ML estimates for known or invented materials (not calculations)

ML-r2SCAN with spin–orbit coupling run on F1 O7 Pa3 (space group #65) finished: linear-in-k valence-band spin-splitting parameter = 0.0000 eV Å
ML-r2SCAN with HSE06's shift run on amorphous B₀.₅₆Fe₀.₃₆H₀.₀₈ (density 2.212 g/cm³) (remark: a learned potential made the glass; this method failed a lab check) finished: RI at 633 nm = 2.73
ML-r2SCAN meta-GGA run on Bi1 O5 Pd2 Sc4 (space group #2) finished: mass density = 6.34 g cm⁻³
ML-r2SCAN+rVV10 run on film of NaO(10-10) [P-62m] on MgB₇(011) [Imma] finished: interface dipole potential step ΔV = -2.84 eV
ML-r2SCAN shifted to the HSE06 gap run on BiGeBr7 (space group P21) finished: direct-transition absorption onset at α = 10 × 10⁴ cm⁻¹ = 3.63 eV
ML-r2SCAN meta-GGA run on B1 Pt6 Sn2 (space group #225) finished: optical reflectivity R at 450 nm = 54.7 %
ML-r2SCAN meta-GGA run on Sn4 V1 (space group #229) finished: N(E_F) = 0.393 per eV per atom
ML-r2SCAN meta-GGA run on Be1 H1 Zr1 (space group #191) finished: DOS(E_F) = 0.413 per eV per atom